Machine-learning estimates for known or invented materials

## cubic SrO(100)/hexagonal ZnO(11-20)
ML-r2SCAN+rVV10 with HSE06 band edges results
valence offset (film less substrate): -0.1 eV

## AuCd-type NbPt
ML-r2SCAN meta-GGA results
remark: without LO-TO splitting
highest zone-center phonon: 204 cm-1

## AlGaP (Al fraction 0.6875)–AlP heterointerface, (001) orientation, at the in-plane lattice constant of GaAs
ML-HSE06+SOC results
remark: this method failed a lab check
hole barrier from the first layer into the second: 0.2 eV

## HfP2S6 [R3], substitutional bromine on the sulfur site, under the most favorable growth conditions for the defect
ML-r2SCAN with HSE06 band edges results
remark: further charges may be stable
formation energy with Fermi level in mid gap: 1.4 eV

## NASICON-type RbSn2(PO4)3, substitutional chlorine on the oxygen site
ML-r2SCAN with HSE06 band edges results
remark: further charges may be stable
transition level above valence band (0/-1): 4.7 eV

## W(100) (Pm-3n) with a cubic NdHg(110) overlayer, lattice match 2
ML-r2SCAN+rVV10 results
remark: this method failed a lab check
work of separation: 3.2 J/m²

## Co8SiO10 [I-4m2]
ML-r2SCAN+U+rVV10 results
bulk modulus: 158 GPa

## Sr3MnTe2S2 [P3_1]
ML-G0W0 with spin-orbit coupling results
predicted band gap: 3.0 eV

## Zn3TeS2 [Fdd2]
ML-r2SCAN+rVV10 results
bulk modulus: 69 GPa

## Rh(111) bonded to La2O3(0001)
ML-r2SCAN+rVV10 results
remark: this method failed a lab check
work of separation: 1.4 J/m²

## interface between Mg5Ga2 and ZnO(000-1)
ML-r2SCAN with HSE06 band edges results
remark: this method failed a lab check
electron barrier: -0.1 eV

## SrTm3B9N14 [Imm2], at T = 300 K
ML-r2SCAN meta-GGA results
isotopically pure lattice thermal conductivity: 8 W/(m K)

## amorphous Se57Al18Y17Ti8 oxynitride with 36% N
ML-r2SCAN meta-GGA results
remark: a learned potential made the glass
predicted gap with tail states: 2.1 eV

## CuGa2AsSe2 [I-4m2], hydrogen at an interstitial site
ML-HSE06 hybrid DFT results
remark: further charges may be stable
transition level above valence band (+1/0): 0.8 eV

## In2Sn5 [R-3m], (0001) slab
an ML model of the study of adsorption in HSE06 (starting from r2SCAN's structures) results
adsorption energy of N by HSE06: 1.5 eV

## amorphous ZrO2/largely disordered Ca3Sr interface
ML-r2SCAN meta-GGA results
remark: a learned potential made the glass; this method failed a lab check
effective work function: 3.5 eV

## amorphous Ta0.8Zr0.2O2.4/1L-MoTe2 insulator-semiconductor interface
ML-r2SCAN with hybrid band edges results
remark: a learned potential made the glass; this method failed a lab check
electron barrier: 0.6 eV

## ScBO3 [P21], O migration by the vacancy mechanism, charge: -2, path: the easiest
ML-r2SCAN on a learned potential's paths results
migration barrier: 0.8 eV

## WSi2(110)/1L-GaTe
ML-r2SCAN+rVV10 results
unrelaxed work of separation: 0.9 J/m²

## HfRu6 [Cmcm]
ML-r2SCAN meta-GGA results
bulk modulus: 280 GPa

## RhGa5 [P6_322], (0001) slab
ML-r2SCAN meta-GGA results
work function: 4.3 eV

## RbBaNpO4 [I4/mcm]
ML-r2SCAN meta-GGA results
formation energy: -3.0 eV/atom

## amorphous Al2O3/largely disordered ReZr interface, with 7 O/nm² at the interface
ML-r2SCAN meta-GGA results
remark: a learned potential made the glass
unrelaxed work of separation: 3.0 J/m²

## Fe48Ta20Si14P18 glass (at.%)
ML-r2SCAN meta-GGA results
remark: a learned potential made the glass; the modulus is about 15% above a fully relaxed glass's
Young's modulus: 168 GPa